ML-DFT (r2SCAN) gives tetragonal Cs₂KMg₆Ag₃Cl₁₈ [P4/mmm] a heat of formation of -1.9 eV/atom.
ML-DFT (r2SCAN) predicts that tetragonal Y₅Pt₄Zn [P4/m] has a heat of formation of -1.1 eV/atom.
ML-r2SCAN+rVV10 predicts that orthorhombic NpZnTeCl₂ [Cmcm] has a heat of formation of -1.5 eV/atom.
ML-r2SCAN+rVV10 predicts that cubic Pb₇SiTe₈ [Fm-3m] has a heat of formation of -0.3 eV/atom.
ML-vdW-DF-cx predicts that HfOS [P3m1] has a heat of formation of -2.6 eV/atom.
ML-DFT (r2SCAN) predicts that orthorhombic Mn₈In₉SiMoPd [Pmm2] has a heat of formation of -0.1 eV/atom.
ML-r2SCAN+rVV10 gives Te3Mo8SeS28 [Fddd] a heat of formation of -0.5 eV/atom.
ML-r2SCAN+rVV10 gives tetragonal KNaAl₂Te₂S₂ [P42₁2] a heat of formation of -1.1 eV/atom.
ML-r2SCAN+rVV10 predicts that CdBe3O4 [Cm] has a heat of formation of -2.4 eV/atom.
ML-r2SCAN+rVV10 predicts that SrMgAsBr [R3m] has a heat of formation of -1.5 eV/atom.
ML-DFT (r2SCAN) predicts that SrSbTe3 [P21/c] has a heat of formation of -0.8 eV/atom.
ML-DFT (r2SCAN) predicts that orthorhombic Pd₂PtGe₂ [Cmc2₁] has a heat of formation of -0.4 eV/atom.